Estimates, from a fitted model

Table. ML-estimated fundamental band gap [eV].
Si2.4Zr0.6N4: 4.35
Cd3Cs2As2Se5S2: 2.12
Ga2K2GeO6: 4.65
Ti0.01Te0.99O2: 3.47
LiGa0.4In0.6S2: 3.58
I6K2RbY: 3.70
K3GaP2: 1.48
In0.6Sm0.4O6SbCa2: 4.26
ZnAlBO4: 6.20
CuLiAs3O9: 3.34
Cu3NbAs3.9Se0.1: 1.20
Zn2SiS4 [Pnma]: 3.64
Mo3S7Cl3.95Br0.05: 1.92
Cs0.85Rb0.15TaTe3: 0.26
AgCrNaS5Ta: 1.24
SnZnLi2Te4: 1.08
Si(MoO3)2: 1.19
Ba3FeSe4Cl [Pnma]: 1.33
AgScSrTe3: 1.09
Bi3Ag6Ba6As5S23: 1.84
HgSmPO: 1.45
Ca0.8Ba1.2AgSi3: 0.39
TlGa0.75In0.25Te2: 0.94
Be2ScNaO3F2: 6.77